Output of a DFT surrogate for known or invented materials

GdO6SbTb2 (space group C2/m); ML-DFT-HSE06; α_e: 19 Å³ per formula unit
yttrium orthoborate (YBO3) (space group Pnma); ML-DFT-r2SCAN; α_e: 5.7 Å³ per formula unit
Pr3RhTe4 (space group I-42d); ML-r²SCAN and r²SCAN+rVV10; α_e: 46 Å³ per formula unit
Ba2Ti3O8 (space group P-1); ML-r²SCAN+U and HSE06; α_e: 23 Å³ per formula unit
Be4N12P6Se (space group Pna21); ML-DFT-r2SCAN; α_e: 28 Å³ per formula unit
BaMnS5Sb2 (space group I4/mcm); ML-r²SCAN and PBEsol+U; α_e: 40 Å³ per formula unit
AgBr3Ti (space group C2/m); ML-r²SCAN+U+rVV10 and HSE06; α_e: 17 Å³ per formula unit
yttrium monosilicate (Y2SiO5) (space group Imm2); ML-DFT-r2SCAN; α_e: 11 Å³ per formula unit
F5Ge2Tl (space group C2/c); ML-DFT-HSE06; α_e: 14 Å³ per formula unit
CuO2Pd (space group Pmna); ML-DFT-HSE06; α_e: 7 Å³ per formula unit
Ag3Cr3KS9U (space group P3m1); ML-r²SCAN and HSE06; α_e: 57 Å³ per formula unit
As2SiSr (space group P21/c); ML-DFT-r2SCAN; α_e: 18 Å³ per formula unit
Mg2MoO6U (space group P-1); ML-r²SCAN+U and HSE06; α_e: 16 Å³ per formula unit
CdSSe2Si (space group C2221); ML-r²SCAN+U and PBEsol+U; α_e: 20 Å³ per formula unit
Ag3Hf2NaO6 (space group P6322); ML-DFT-HSE06; α_e: 23 Å³ per formula unit
dicesium zinc tetraiodide (Cs2ZnI4) (space group P21); ML-r²SCAN and r²SCAN+rVV10; α_e: 32 Å³ per formula unit